Rough figures, taken from calculations and perturbed at random.

Note that the approximate r²SCAN energy barrier for migration along [0 0 1] for Si migration by the vacancy mechanism in SnO2 (P42/mnm, rutile, on Sn's site, paired with a vacancy of Sn, charge -4) is 1.8 eV.
The (-/3-) level relative to the valence band maximum for the Ga_In–Va_In pair in bixbyite diindium trioxide, according to approximate HSE06, is 2.5 eV.
For reference, the approximate r2SCAN (Ansatz, on a learned potential's structure, mesh ang: 32) per-defect segregation energy for a (10-14) grain boundary in Ru, second form, with C in hole 2 and C in hole 3 and C for its tight atom is -0.91 eV.
The approximate HSE06 data give the VBM of AlN relative to GaN for the interface of AlN on GaN(0001) as -0.4 eV.
Checked the approximate HSE06 site energy w.r.t. the main interface site (substituting for As, 1st In0.5Ga0.5As atomic layer) for the Sb-on-As or Sb-on-P substitutional defect at the interface of In0.5Ga0.5As on (001) InP (1.43×10¹⁴ per cm²) and got 0.0 eV.
